ML estimates (not calculations).

When Ba3RhZn2 [Pnma] is calculated with ML-r²SCAN, the plasma energy is 1.7 eV.